Estimated by a model fitted to DFT

Formula  Method  Remark  Separation work [J/m²]
Fd-3m Bi2Ru2O7(111) on R-3m Sb(0001)  ML-predicted r2SCAN+rVV10  -  0.79
1T'-MoTe₂(001) on a monoclinic Nb₂Se₃(10-1) substrate  ML-predicted r2SCAN+rVV10  -  0.37
fcc Ag(110) on a hexagonal Tc(0001) substrate  ML-predicted r2SCAN+rVV10  -  2.79
P63mc PbI2(0001) [4H polytype] on C2/c ZrMo2O8(20-1)  ML-predicted r2SCAN+rVV10  -  0.28
R-3c GaF3(01-12) on P21 Te2O5(001)  ML-predicted r2SCAN+rVV10  -  1.59
orthorhombic BiF₃(101) on a M'-GdTaO₄(010) substrate  ML-predicted r2SCAN+rVV10  -  1.04
cubic Ir(110) on a cubic GaSb(110) substrate  ML-predicted r2SCAN+rVV10  this method failed a lab check: work of separation  3.15
fcc Al(111) on an orthorhombic LaRh(010) substrate  ML-predicted r2SCAN+rVV10  -  2.01